The following values are all machine-learning estimates of the named functional's results, rather than calculations or measurements. Some random noise has been added.

System: the interface between Cu(111) and N-ended tungsten carbide-type TaN(0001) containing 5.8 atoms/nm² of Cl (remark: this method has passed no lab check, and failed one on pairs that react); functional: estimated r2SCAN+rVV10; relaxed separation work (lower of the values for leaving the impurity on the film or on the substrate): about 0.7 J/m2.
Method: estimated r2SCAN; property: relaxed film-substrate work of separation; structure: Bi(0001) on ZnO(10-10) (wurtzite structure) with 14.2 atoms of N per square nanometre where the two meet (remark: not checked against measurements); value: about 0.0 J/m².
Estimated r2SCAN+rVV10 interfacial work of separation (both surfaces relaxed, impurity retained by the one that binds it more strongly) for the Ag(111)-on-α-cristobalite-type SiO2(111) interface carrying an amount of Cr equivalent to 0.80 ML (remark: this method failed a lab check: a work of adhesion's change between two substrates): about 1.5 J/m².
The estimated r2SCAN number for the relaxed film-substrate work of separation of Al3Sc(111) on rock salt-type TaN(001) with 2.8 Mg atoms per square nanometre where the two meet (remark: not checked against measurements) is about 0.6 J/m2.
Evaluating the film-substrate work of separation (including relaxation, with the impurity remaining on the surface where it is more stable) for rock salt-type ZrC(001) covered first with S at a coverage of 1 ML and then with Mg(0001) (remark: this method has passed no lab check, and failed one on pairs that react) with estimated r2SCAN+rVV10 gives 0.75 J/m2.
At the estimated r2SCAN level, the relaxed film-substrate work of separation for an interface holding 3.4 atoms/nm² of Cr between AgMg(110) and baddeleyite-type ZrO2(111) (remark: not checked against measurements) is about 0.83 J/m².
According to estimated r2SCAN, the interfacial work of separation (both surfaces relaxed, impurity retained by the one that binds it more strongly) for an interface holding 1.1e15 atoms/cm² of S between Ir(111) and RuO2(110) (rutile structure) (remark: not checked against measurements) equals 0.3 J/m2.
For a system consisting of Ru(0001)/SnO2(110) (rutile structure) with Cl impurities at 1.4e15 cm⁻² between film and substrate (remark: not checked against measurements), the estimated r2SCAN work of separation after relaxation is 0.22 J/m2.
